Machine-learning estimates, not calculations

surrogate r2SCAN+rVV10 predicts that a film of cubic YPt3(111) on cubic CeO2(111) (remark: this method failed a lab check: work of separation) has a work of separation of 1.6 J/m².
surrogate r2SCAN+rVV10 gives Re(0001) on WSi2(101) (molybdenum disilicide structure) (remark: this method has passed no lab check, and failed one on pairs that react) a work of separation of 4.5 J/m².
surrogate r2SCAN+rVV10 gives P63/mcm Ta5N6(10-10) on Pnma NiGe(001) a work of separation of 2.9 J/m².
surrogate r2SCAN+rVV10 gives a film of face-centered cubic Pb(100) on bcc Cs(100) a work of separation of 0.5 J/m².
surrogate r2SCAN+rVV10 predicts that a film of MgCu2-type YPt2(100) on cubic SrN2O6(100) (remark: this method failed a lab check: work of separation) has a work of separation of 1 J/m².
surrogate r2SCAN+rVV10 predicts that a film of tetragonal Cu2CdSiTe4(001) on tetragonal TlInSe2(211) has a work of separation of 0.5 J/m².
surrogate r2SCAN+rVV10 predicts that P6/mmm BaAg5(11-21) on Pna21 MgGeN2(010) (remark: this method failed a lab check: work of separation) has a work of separation of 1.3 J/m².
surrogate r2SCAN+rVV10 gives a film of rhombohedral KNdTe2(10-14) on orthorhombic Si2N2O(010) a work of separation of 1.5 J/m².